# Estimates from a network trained on simulations for possibly hypothetical materials

- Rb6MgBr8 (Fm-3m), at 300 K: ML-r2SCAN+rVV10 lattice thermal conductivity κ_pure of isotopically pure material 0.6 W/mK
- V14Ga2Ni9O40 (Immm), at 300 K: ML-r2SCAN+U lattice thermal conductivity κ_pure of isotopically pure material 8 W/mK